Approximate values from a learned model for known or invented materials (not first-principles results)

With ML-r²SCAN, we obtain for a (11-1)-oriented surface of Au9Sn6Zn4Sc3 (C2/m) a surface energy of 0.84 J/m2. With ML-r²SCAN, we obtain for a (111)-oriented surface of Os2WZr3N (Fd-3m) a surface energy of 2.55 J/m2. Calculations on the (210) surface of Fe13Ru3 (P4/mmm) with ML-r²SCAN yield a surface energy of 2.73 J/m2. With ML-r2SCAN+rVV10, we obtain for a (101)-oriented surface of HfGe15H64 (P1) a surface energy of 0.07 J/m2. With ML-GGA-PBEsol, we obtain for a (310)-oriented surface of Bi2Zr4B (I-42d) a surface energy of 1.33 J/m2. Calculations on a (0001)-oriented surface of HoNiO3 (R-3) with ML-r²SCAN yield a surface energy of 1.21 J/m2. Calculations on a (111)-oriented surface of Ir4Ca3Ge4 (I-43m) with ML-GGA-PBEsol yield a surface energy of 1.42 J/m2. With ML-GGA-PBEsol, we obtain for a (0001)-oriented surface of Ce2AgO2N (P-3m1) a surface energy of 0.73 J/m2. With ML-r2SCAN+rVV10, we obtain for a (100)-oriented surface of Mo3WSe2N6 (Pnnm) a surface energy of 0.61 J/m2. Calculations on a (100)-oriented surface of IrHfGe (Pnma) with ML-r²SCAN yield a surface energy of 2.11 J/m2. Calculations on the (100) surface of ScCrN2 (Pmmn) with ML-r²SCAN yield a surface energy of 1.75 J/m2. Calculations on a (10-10)-oriented surface of Zr30In5NBi18 (P-31m) with ML-r²SCAN yield a surface energy of 0.98 J/m2.